Surrogate-model predictions

Task: estimate the ML-predicted DFT-HSE06 result for carbon-site tellurium neighboring silicon-site beryllium (Te_C–Be_Si) in 3C-SiC [#216].
Answer: binding energy (positive if they attract) (between neutral defects) 6.1 eV

Task: estimate the ML-predicted DFT-HSE06 result for iron in an interstitial position neighboring fluorine in an interstitial position (Feᵢ–Fᵢ) in 2H-WSe₂ [#194].
Answer: binding energy (positive if they attract) (Fermi level at the valence band's top) 0.84 eV

Task: estimate the ML-predicted DFT-HSE06 result for oxygen-site phosphorus neighboring gallium-site lithium (P_O–Li_Ga) in monoclinic Ga₂O₃.
Answer: binding energy (positive if they attract) (Fermi level at mid-gap) 4.09 eV

Q: What does surrogate DFT-HSE06 give for O on Si's site next to Sc on Zr's site in ZrSiO4 [I41/amd]?
A: The binding energy (positive if they attract) (O_Si(-1) + Sc_Zr(-1) → O_Si–Sc_Zr(-2)) is 0.04 eV.

Q: What does surrogate DFT-HSE06 give for Cr migration by the interstitial mechanism in WS2 [P63/mmc] (bulk 2H, charge +1)?
A: The migration barrier is 0.93 eV.

Q: What does estimated DFT-HSE06 give for v_Zn-mediated Li_Zn diffusion in zinc-blende ZnS [#216] (charge state -3)?
A: The migration barrier is 1.23 eV.

Task: estimate the ML-estimated DFT-HSE06 result for fluorine in an interstitial position neighboring substitutional silver (Fᵢ–Ag_Ge) in alpha-Ge.
Answer: binding energy (positive if they attract) (Fermi level at mid-gap) 0.4 eV

Task: estimate the estimated DFT-HSE06 result for silicon-site selenium neighboring silicon-site antimony (Se_Si–Sb_Si) in zinc-blende SiGe (alloy in an ordered configuration).
Answer: binding energy (positive if they attract) (between neutral defects) 0.19 eV

Task: estimate the ML-predicted DFT-HSE06 result for P on Al's site next to interstitial Al in alpha-Al2O3 [R-3c].
Answer: binding energy (positive if they attract) (P_Al(-4) + Al_i(+1) → P_Al–Al_i(-3)) 5.53 eV

Q: What does ML-estimated DFT-HSE06 give for indium-site potassium neighboring indium-site aluminum (K_In–Al_In) in bixbyite In₂O₃?
A: The binding energy (positive if they attract) (Al_In(+1) + K_In(+1) → Al_In–K_In(+2)) is 0.78 eV.

Task: estimate the ML-predicted DFT-r2SCAN result for v_Si-mediated Cd_Si diffusion in fluorite-type NiSi₂ [#225].
Answer: migration barrier 1.86 eV

Task: estimate the ML-estimated DFT-HSE06 result for As on N's site next to B on Al's site in wurtzite AlN [P63mc] (remark: shallow levels aren't counted).
Answer: transition level below conduction band (+1/0) 4.14 eV

Q: What does ML-DFT-HSE06 give for arsenic-site tellurium neighboring gallium-site carbon (Te_As–C_Ga) in ZB GaAs (remark: shallow levels aren't counted)?
A: The transition level above valence band (+2/0) is 0.64 eV.

Q: What does estimated DFT-HSE06 give for Pd on Si's site next to S on Si's site in diamond cubic Si [Fd-3m]?
A: The binding energy (positive if they attract) (Fermi level at the conduction band's bottom) is 1.48 eV.

Q: What does ML-DFT-r2SCAN give for Zr migration by the interstitial mechanism in Cu2O [Pn-3m] (cuprite, charge +2)?
A: The migration barrier is 0.82 eV.

Task: estimate the ML-predicted DFT-r2SCAN result for v_Pt-mediated Ta_Pt diffusion in fcc Pt [#225].
Answer: migration barrier 1.49 eV

Q: What does estimated DFT-HSE06 give for interstitial phosphorus (Pᵢ) diffusion in zinc-blende CdTe [#216] (charge state -1)?
A: The migration barrier is 0.76 eV.

Task: estimate the ML-predicted DFT-HSE06 result for a missing silicon atom neighboring silicon-site aluminum (v_Si–Al_Si) in α-quartz SiO₂.
Answer: binding energy (positive if they attract) (Al_Si(+1) + v_Si(0) → Al_Si–v_Si(+1)) 2.44 eV

Q: What does surrogate DFT-HSE06 give for In on Sc's site next to Lu on Sc's site in cubic Sc2O3 [Ia-3]?
A: The binding energy (positive if they attract) (In_Sc(-2) + Lu_Sc(0) → In_Sc–Lu_Sc(-2)) is 0.08 eV.

Task: estimate the ML-estimated DFT-HSE06 result for a nitrogen self-interstitial neighboring gallium-site calcium (Nᵢ–Ca_Ga) in wurtzite GaN [#186].
Answer: binding energy (positive if they attract) (Ca_Ga(0) + N_i(+2) → Ca_Ga–N_i(+2)) 1.92 eV

Q: What does estimated DFT-HSE06 give for interstitial Ni next to interstitial O in monoclinic ZrO2 [P21/c]?
A: The binding energy (positive if they attract) (Fermi level at the conduction band's bottom) is 0.21 eV.

Q: What does surrogate DFT-r2SCAN give for interstitial nitrogen (Nᵢ) diffusion in monoclinic HfO₂ [#14] (charge state -1)?
A: The migration barrier is 1.88 eV.

Task: estimate the ML-predicted DFT-HSE06 result for titanium-site magnesium neighboring oxygen-site chlorine (Mg_Ti–Cl_O) in antiferrodistortive SrTiO₃.
Answer: binding energy (positive if they attract) (Cl_O(+1) + Mg_Ti(-2) → Cl_O–Mg_Ti(-1)) 0.26 eV

Task: estimate the ML-predicted DFT-r2SCAN result for interstitial palladium (Pdᵢ) diffusion in hexagonal La₂O₃ [#164] (charge state +1).
Answer: migration barrier 0.82 eV